lutetium iridium oxide LuIrO4 in Cmc21, No. 36, (0 2 1) slab | ML-DFT (r2SCAN) | work function φ 5.80 eV
amorphous Ge-Zn-Ga-O (cation ratio Ge:Zn:Ga = 43:35:22) | ML-r²SCAN+rVV10 (remark: a learned potential made the glass) | Young modulus 81 GPa
Nb3Co in Fm-3m, (100) surface | ML-r²SCAN+rVV10 | surface energy γ 2.87 J/m^2
magnesium strontium vanadium oxide MgSrV2O7 in R-3m, No. 166 | ML-DFT (r2SCAN) | ε_inf 3.46
Re(0001) contact to ZrNCl monolayer | ML-r²SCAN+rVV10 with HSE06 band edges (remark: this method failed a lab check) | Schottky barrier height for electrons 0.08 eV
RaMg2As2O8 in R-3, No. 148 | ML-hybrid DFT (HSE06) | predicted band gap 5.63 eV
ordered Zn0.75Mg0.25S in P3m1, No. 156 | ML-r²SCAN+U | G 29.7 GPa
amorphous As55Hf24P21 oxide | ML-r²SCAN+rVV10 (remark: a learned potential made the glass) | energy of formation -2.26 eV atom⁻¹
In(101) on CdF2(111) (fluorite structure) | ML-r²SCAN+rVV10 (remark: this method failed a lab check) | W_sep 0.53 J/m^2
barium copper indium sulfide Ba2CuInS4 in R32, No. 155, Ca_Ba defect | ML-hybrid DFT (HSE06) (remark: further charges may be stable) | transition level ε(+/0) measured from the VBM 0.08 eV
CaPd2Mg3 intermetallic in P6/mmm, No. 191 | ML-DFT (r2SCAN) | bulk resistivity at room temperature 10.4 uOhm cm
scandium zirconium silicide Sc5ZrSi6 in C2/m, No. 12, (2 0 1) slab | ML-DFT (r2SCAN) | surface energy γ 1.43 J/m^2
junction between β-AlIn0.25Ga0.75O3 and β-Al0.75In0.5Ga0.75O3 grown on β-Ga2O3(001) | an ML model of a dielectric-dependent hybrid with spin–orbit coupling (remark: this method failed a lab check) | CBM of the second layer relative to the first layer -0.48 eV
cerium manganese germanide CeMnGe2 in P21/m, No. 11 | ML-DFT (r2SCAN) | ΔEf -0.58 eV atom⁻¹
Pb2Si15O32 in P1, No. 1 | ML-DFT (r2SCAN) | G 32.7 GPa
strontium scandium oxide Sr2Sc2O5 in C2/m, No. 12, Y_Sr defect | an ML model of the study of a defect (r²SCAN, against HSE06's band edges, with one trapped carrier's self-interaction removed) (remark: further charges may be stable) | formation energy of the defect with the Fermi level at mid-gap, under growth conditions that favour it -1.26 eV